Values estimated by a neural network for materials that may not exist (not first-principles results):

When Ti4ZrCu5 in No. 123 is calculated with ML-r²SCAN, the incompressibility K is 134 GPa.

We ran ML-r²SCAN on Fe4RhAl in No. 123 and found that its incompressibility K is 173 GPa.

We ran ML-r²SCAN on B7W4S4N7O4 in No. 71 and found that its incompressibility K is 69 GPa.

We ran ML-r²SCAN on KZr2Ni2Bi3 in P3m1 and found that its incompressibility K is 45 GPa.

We ran ML-r2SCAN+rVV10 on Zn2SeS in P3m1 and found that its incompressibility K is 71 GPa.

We ran ML-r2SCAN+U on FeVSi2O6 in Pbca and found that its incompressibility K is 123 GPa.

When Ta4Ge3CSe3O in No. 129 is calculated with ML-r2SCAN+rVV10, the incompressibility K is 60 GPa.

We ran ML-r2SCAN+rVV10 on Tl2BiP2S7 in C2/c and found that its incompressibility K is 22 GPa.

When Ni5ZnGa4 in No. 123 is calculated with ML-r²SCAN, the incompressibility K is 176 GPa.

We ran ML-r²SCAN on SrPdGe2 in No. 63 and found that its incompressibility K is 72 GPa.

We ran ML-r²SCAN on Mg5Ti2N6 in No. 2 and found that its incompressibility K is 121 GPa.

When Ba2Pa2O7 in No. 5 is calculated with ML-r²SCAN, the incompressibility K is 97 GPa.

We ran ML-r²SCAN on Na4Al3Ge3O12I in P-43n and found that its incompressibility K is 57 GPa.

When SrGa2SiO3N2 in No. 19 is calculated with ML-r²SCAN, the incompressibility K is 114 GPa.

We ran ML-r²SCAN on Y8Pd3Mg in No. 123 and found that its incompressibility K is 56 GPa.

When MgCoIrAl in No. 216 is calculated with ML-r²SCAN, the incompressibility K is 150 GPa.

When SbNb4Se4S4 in No. 216 is calculated with ML-r²SCAN, the incompressibility K is 60 GPa.

We ran ML-r²SCAN on NbCu4Ga in No. 216 and found that its incompressibility K is 166 GPa.

When HfIrTe4 in No. 12 is calculated with ML-r2SCAN+rVV10, the incompressibility K is 29 GPa.

We ran ML-r²SCAN on Al2V3Fe9 in Pmmn and found that its incompressibility K is 138 GPa.

When La3Zn2Al3 in No. 63 is calculated with ML-r²SCAN, the incompressibility K is 55 GPa.

We ran ML-r²SCAN on W5In3B in No. 193 and found that its incompressibility K is 185 GPa.

We ran ML-r²SCAN on Hf3MgGa2Ir2 in No. 123 and found that its incompressibility K is 134 GPa.

We ran ML-r²SCAN on Co5Rh in No. 65 and found that its incompressibility K is 212 GPa.

When InTa3Zr2N6 in No. 12 is calculated with ML-r²SCAN, the incompressibility K is 217 GPa.

We ran ML-r²SCAN on SrPt6Al12 in No. 10 and found that its incompressibility K is 124 GPa.

We ran ML-r2SCAN+rVV10 on Sr2MgPt in No. 132 and found that its incompressibility K is 28 GPa.

We ran ML-r²SCAN on Ba2Ag3Sb4Ga in No. 115 and found that its incompressibility K is 54 GPa.

We ran ML-r²SCAN on Ni2LaIn in P4mm and found that its incompressibility K is 75 GPa.

We ran ML-r²SCAN on V3Cu5 in No. 65 and found that its incompressibility K is 149 GPa.

When V2Mg4RhTa in No. 38 is calculated with ML-r²SCAN, the incompressibility K is 83 GPa.

We ran ML-r²SCAN on BaHf(OH)6 in No. 14 and found that its incompressibility K is 45 GPa.